Machine-learning estimates, not calculations

surrogate r²SCAN+rVV10 run on tetragonal CuAu (101)/tetragonal WB (112) junction finished: work per unit area to separate the interface into two free surfaces = 3 J/m2
surrogate r²SCAN+rVV10 run on rock-salt TbAs (100)/PbFCl-type LaSF (001) junction (remark: this method failed a lab check: work of separation) finished: work per unit area to separate the interface into two free surfaces = 1.2 J/m2
surrogate r²SCAN+rVV10 run on P6/mmm NbB2(11-20) on I4/mmm WSi2(001) finished: work per unit area to separate the interface into two free surfaces = 3.6 J/m2
surrogate r²SCAN+rVV10 run on cubic Cu₃NbS₄ (100)/anti-Ruddlesden–Popper Ca₄Bi₂O (001) junction finished: work per unit area to separate the interface into two free surfaces = 0.9 J/m2
surrogate r²SCAN+rVV10 run on orthorhombic Mo₂C (101)/cubic Ti₂C (111) junction finished: work per unit area to separate the interface into two free surfaces = 4.9 J/m2
surrogate r²SCAN+rVV10 run on cubic CeO₂ (110)/tetragonal Ba₂ZrO₄ (001) junction finished: work per unit area to separate the interface into two free surfaces = 0.9 J/m2
surrogate r²SCAN+rVV10 run on monoclinic CuAl (101̄)/cubic Ca (111) junction finished: work per unit area to separate the interface into two free surfaces = 2.1 J/m2
surrogate r²SCAN+rVV10 run on Ag (111)–Li-terminated LiAlO₂ (101) interface (remark: this method failed a lab check: a work of adhesion's change between two substrates) finished: reversible work per unit area to separate the interface into two free surfaces = 0.5 J/m2
surrogate r²SCAN+rVV10 run on hexagonal CuS (0001)/trigonal HfTe₂ (0001) junction finished: work per unit area to separate the interface into two free surfaces = 0.6 J/m2
surrogate r²SCAN+rVV10 run on Pm-3m NbIr3(110) on Fm-3m K2PdCl6(110) (remark: this method failed a lab check: work of separation) finished: work per unit area to separate the interface into two free surfaces = 2.2 J/m2
surrogate r²SCAN+rVV10 run on Pnnm NiSb2(110) on Pbca ZnAs(010) (remark: this method failed a lab check: work of separation) finished: work per unit area to separate the interface into two free surfaces = 1.3 J/m2
surrogate r²SCAN+rVV10 run on fcc Ag (111)/cubic BaNbO₃ (110) junction finished: work per unit area to separate the interface into two free surfaces = 1 J/m2
surrogate r²SCAN+rVV10 run on P63mc Ru7B3(10-10) on P6/mmm ScB2(10-11) finished: work per unit area to separate the interface into two free surfaces = 4.3 J/m2
surrogate r²SCAN+rVV10 run on tetragonal ZnGeAs₂ (110)/tetragonal ZnF₂ (100) junction finished: work per unit area to separate the interface into two free surfaces = 0.5 J/m2
surrogate r²SCAN+rVV10 run on C15 YNi₂ (111)/cubic LaNi₂ (111) junction finished: work per unit area to separate the interface into two free surfaces = 3.4 J/m2
surrogate r²SCAN+rVV10 run on orthorhombic PdSi (101)/C49 ZrSi₂ (010) junction finished: work per unit area to separate the interface into two free surfaces = 2.9 J/m2
surrogate r²SCAN+rVV10 run on fcc Co (111)/trigonal CaI₂ (0001) junction (remark: this method failed a lab check: work of separation) finished: work per unit area to separate the interface into two free surfaces = 0.3 J/m2
surrogate r²SCAN+rVV10 run on monoclinic Ti₈Se₃ (001)/hexagonal NiSb (0001) junction finished: work per unit area to separate the interface into two free surfaces = 3.3 J/m2
surrogate r²SCAN+rVV10 run on P6/mmm AlB2(0001) on Pnma Ir2Si(001) finished: work per unit area to separate the interface into two free surfaces = 4.6 J/m2
surrogate r²SCAN+rVV10 run on cubic TmAu (110)/cubic BaSnO₃ (100) junction (remark: this method failed a lab check: work of separation) finished: work per unit area to separate the interface into two free surfaces = 2.9 J/m2
surrogate r²SCAN+rVV10 run on Pm-3m LaPd3(111) on I4/mmm Pt2Si(100) finished: work per unit area to separate the interface into two free surfaces = 2.9 J/m2
surrogate r²SCAN+rVV10 run on orthorhombic Ag₃AsS₄ (010)/scheelite CaWO₄ (112) junction finished: work per unit area to separate the interface into two free surfaces = 0.5 J/m2
surrogate r²SCAN+rVV10 run on orthorhombic VB (010)/tetragonal Cr₅B₃ (112) junction finished: work per unit area to separate the interface into two free surfaces = 5.3 J/m2
surrogate r²SCAN+rVV10 run on Pm-3n Nb3Au(100) on P-421m AgYTe2(001) (remark: this method failed a lab check: work of separation) finished: work per unit area to separate the interface into two free surfaces = 1.8 J/m2
surrogate r²SCAN+rVV10 run on W (110)–Zr-terminated SrZrO₃ (010) interface (remark: this method failed a lab check: a work of adhesion's change between two substrates) finished: reversible work per unit area to separate the interface into two free surfaces = 1.9 J/m2
surrogate r²SCAN+rVV10 run on trigonal PtSe₂ (0001)/monoclinic MoO₂ (100) junction finished: work per unit area to separate the interface into two free surfaces = 0.5 J/m2
surrogate r²SCAN+rVV10 run on bcc Li (110)/tetragonal ThOTe (001) junction (remark: this method failed a lab check: work of separation) finished: work per unit area to separate the interface into two free surfaces = 1.2 J/m2
surrogate r²SCAN+rVV10 run on orthorhombic Ca₂Ge (100)/SiC (110) (F4̄3m) junction finished: work per unit area to separate the interface into two free surfaces = 1.6 J/m2
surrogate r²SCAN+rVV10 run on SnSe (100) (Pnma)/rhombohedral BaSiF₆ (112̄0) junction finished: work per unit area to separate the interface into two free surfaces = 0.3 J/m2
surrogate r²SCAN+rVV10 run on bcc V (110)/cubic V₃Sn (111) junction finished: work per unit area to separate the interface into two free surfaces = 4.5 J/m2
surrogate r²SCAN+rVV10 run on D0a TaNi₃ (010)/tetragonal Ta₄N₅ (100) junction finished: work per unit area to separate the interface into two free surfaces = 3.8 J/m2
surrogate r²SCAN+rVV10 run on orthorhombic SrN₆ (011)/tetragonal InGaAs₂ (112) [zincblende (110)] junction finished: work per unit area to separate the interface into two free surfaces = 0.6 J/m2